Neural-network predictions for known or invented materials (not first-principles results):

Eu2Ge2O7 [Pnma, #62] by ML-DFT-r2SCAN → CB1–CB2 separation within the CBM spin channel 0.00 eV
BaV3O8 [P-1, #2] by ML-r2SCAN+U → CB1–CB2 separation within the CBM spin channel 0.08 eV
VMoP3O12 [P21] by ML-r2SCAN+U → CB1–CB2 separation within the CBM spin channel 0.01 eV
Ca12Mg6Mn2Ni3O26 [P-1] by ML-r2SCAN+U → CB1–CB2 separation within the CBM spin channel 0.16 eV
CuCaCoF7 [P2/c] by ML-r2SCAN+U → CB1–CB2 separation within the CBM spin channel 0.01 eV
K4MnSi2S7 [C2] by ML-DFT-r2SCAN → CB1–CB2 separation within the CBM spin channel 0.03 eV
LiSrCuO2 [I4/mmm, #139] by ML-DFT-r2SCAN → CB1–CB2 separation within the CBM spin channel 0.44 eV
Sr2EuCu2NbO8 [I4/mcm, #140] by ML-DFT-r2SCAN → CB1–CB2 separation within the CBM spin channel 0.01 eV
MgMn5Ru(AsO4)6 [P1, #1] by ML-r2SCAN+U → CB1–CB2 separation within the CBM spin channel 0.28 eV
MgMn3O7 [R-3, #148] by ML-r2SCAN+U+rVV10 → CB1–CB2 separation within the CBM spin channel 0.05 eV
Na2CeSbN4 [C2/m] by ML-DFT-r2SCAN → CB1–CB2 separation within the CBM spin channel 0.06 eV
Pt2UThO6 [C2/m] by ML-r2SCAN+U → CB1–CB2 separation within the CBM spin channel 0.16 eV
CaV3O8 [P-1, #2] by ML-r2SCAN+U → CB1–CB2 separation within the CBM spin channel 0.07 eV
CuNi(SeO3)2 [P21/c, #14] by ML-DFT-r2SCAN → CB1–CB2 separation within the CBM spin channel 0.00 eV
Na2MnBF7 [Pnma, #62] by ML-r2SCAN+U → CB1–CB2 separation within the CBM spin channel 0.97 eV
Ce3GaN5 [I4/mcm, #140] by ML-DFT-r2SCAN → CB1–CB2 separation within the CBM spin channel 0.00 eV
InCrSbO6 [Cc, #9] by ML-r2SCAN+U → CB1–CB2 separation within the CBM spin channel 0.03 eV
LuCr5As4O15F [P-1, #2] by ML-DFT-r2SCAN → CB1–CB2 separation within the CBM spin channel 0.04 eV
Li10MnO6 [Pc, #7] by ML-r2SCAN+U → CB1–CB2 separation within the CBM spin channel 0.69 eV
Ni2XeF10 [P-1, #2] by ML-r2SCAN+U+rVV10 → CB1–CB2 separation within the CBM spin channel 0.09 eV
FeIn3Th2O10 [P21, #4] by ML-r2SCAN+U → CB1–CB2 separation within the CBM spin channel 0.07 eV
Ga3Fe3Sn8Mo2O24 [Pnnm, #58] by ML-r2SCAN+U → CB1–CB2 separation within the CBM spin channel 0.02 eV
Fe7In(PO4)8 [P1, #1] by ML-r2SCAN+U → CB1–CB2 separation within the CBM spin channel 0.02 eV
K3Ra2NpS6 [C2/m, #12] by ML-r2SCAN+rVV10 → CB1–CB2 separation within the CBM spin channel 0.05 eV
GdCuO3 [Pnma, #62] by ML-DFT-r2SCAN → CB1–CB2 separation within the CBM spin channel 0.06 eV
Sr3Co2Te2Pb3O12 [R3, #146] by ML-r2SCAN+U → CB1–CB2 separation within the CBM spin channel 0.31 eV
CsMoH2F8 [P-1, #2] by ML-r2SCAN+U+rVV10 → CB1–CB2 separation within the CBM spin channel 0.18 eV
TlBiCu2F8 [I422, #97] by ML-DFT-r2SCAN → CB1–CB2 separation within the CBM spin channel 0.03 eV
Fr9K6In4Fe6F45 [P3, #143] by ML-r2SCAN+U → CB1–CB2 separation within the CBM spin channel 0.01 eV
CoWBO6 [P4/nnc, #126] by ML-r2SCAN+U → CB1–CB2 separation within the CBM spin channel 0.02 eV
Cs8CuAu3Br3Cl4 [P21212] by ML-r2SCAN+rVV10 → CB1–CB2 separation within the CBM spin channel 0.26 eV
Mn3CdGa2Sb3Se12 [I4/mmm] by ML-DFT-r2SCAN → CB1–CB2 separation within the CBM spin channel 0.11 eV